Approximate values: calculated results with some random noise added.

The predicted energy relative to the main interface site (in place of Ge, in the interior of Ge) for Sb in place of Ge or Si at the interface of Si0.5Ge0.5 on Ge(001) (1.55×10¹⁴ per cm²) (remark: the alloy is an ordered stand-in), using approximate HSE06, is 0.11 eV.
The approximate HSE06 number for the energy relative to the main interface site (as an interstitial, in the interior of In0.5Ga0.5P) of F_i at the In0.5Ga0.5P/GaAs(001) heterointerface (sheet concentration of 1.56×10¹⁴ atoms/cm²) is 0.28 eV.
For the energy relative to the main interface site (in place of In, in the interior of InP) of the Ga-on-Al or Ga-on-In substitutional defect at the interface of In0.5Al0.5As on (001) InP (sheet concentration of 1.43×10¹⁴ atoms/cm²), approximate r2SCAN yields 0.04 eV.
For interstitial bromine at the interface of germanium grown on (111)-oriented silicon (sheet concentration of 1.95×10¹⁴ atoms/cm²) (remark: another sort of site lies lower), the energy relative to the main interface site (in place of Si, in the interior of Si) at the approximate r2SCAN level of theory is -0.81 eV.
Q: What is the approximate r2SCAN energy relative to the main interface site (in place of Si, in the interior of Si0.25Ge0.75) for the Ge/Si0.25Ge0.75(001) heterojunction with an interfacial Ge or Si atom replaced by As (sheet concentration of 1.59×10¹⁴ atoms/cm²) (remark: the alloy is an ordered stand-in)? A: 0.1 eV.
What does approximate HSE06 give for the energy relative to the main interface site (in place of Ga, in the interior of GaSb) of Mg replacing Ga at the interface between InAs and the GaSb(001) substrate (sheet concentration of 1.33×10¹⁴ atoms/cm²)? about 0.08 eV.
Using approximate HSE06, we find that the energy relative to the main interface site (in place of Ge, in the interior of Ge) for the Ge/Si0.25Ge0.75(001) heterojunction with an interfacial Ge or Si atom replaced by Te (sheet concentration of 1.59×10¹⁴ atoms/cm²) (remark: the alloy is an ordered stand-in) is 0.1 eV.
Approximate r2SCAN | the Fe-on-Al or Fe-on-Ga substitutional defect at the interface of Al0.25Ga0.75As on (001) GaAs (sheet concentration of 1.56×10¹⁴ atoms/cm²) | energy relative to the main interface site (in place of Al, in the second atomic layer of Al0.25Ga0.75As) | 0.0 eV
The approximate HSE06 energy relative to the main interface site (in place of In, in the interior of InP) for the Cd-on-Ga or Cd-on-In substitutional defect at the interface of In0.5Ga0.5As on (001) InP (sheet concentration of 1.43×10¹⁴ atoms/cm²) is 0.31 eV.
The energy relative to the main interface site (in place of Al, in the interior of In0.5Al0.5P) that approximate HSE06 assigns to Mg replacing Al, Ga or In at the interface of In0.5Al0.5P grown on (001) In0.5Ga0.5P (sheet concentration of 1.55×10¹⁴ atoms/cm²) is about 0.12 eV.
We consider Te substituting for Ge or Si at the Si0.75Ge0.25/Si(110) heterointerface (sheet concentration of 1.19×10¹⁴ atoms/cm²) (remark: the alloy is an ordered stand-in), for which the approximate r2SCAN energy relative to the main interface site (in place of Si, in the second atomic layer of Si) is 0.04 eV.
In the approximate r2SCAN description of Se substituting for Ge or Si at the Ge/Si(111) heterointerface (sheet concentration of 1.95×10¹⁴ atoms/cm²), the energy relative to the main interface site (in place of Si, in the interior of Si) is -0.03 eV.
With approximate r2SCAN, the energy relative to the main interface site (in place of Al, in the first atomic layer of AlAs) for the Be-on-Al or Be-on-Ga substitutional defect at the interface of AlAs on (001) GaAs (sheet concentration of 1.56×10¹⁴ atoms/cm²) is 0.13 eV.
The approximate HSE06 data give the energy relative to the main interface site (in place of As, in the second atomic layer of AlAs) for Se replacing As at the interface between AlAs and the GaAs(001) substrate (sheet concentration of 1.56×10¹⁴ atoms/cm²) as about 0.0 eV.
